Values estimated by a neural network (not simulated directly)

ML-r²SCAN+rVV10 with HSE06 band edges predicts that Pm-3m ScAl3(100) on Pnma SrHfO3(010) (remark: this method failed a lab check) has an electron injection barrier of 1.42 eV.

ML-r²SCAN+rVV10 with HSE06 band edges predicts that a Hf₃Te₂ (001) contact on AlN (0001)A (remark: this method failed a lab check) has an electron injection barrier of 2.56 eV.